Nd2O2Te [I4/mmm], at 300 K by ML-r²SCAN => wave-like tunneling share of κ$_L$ in percent 1.4
MgAl2S4 [R-3m], at 300 K by ML-r²SCAN+rVV10 => wave-like tunneling share of κ$_L$ in percent 0.9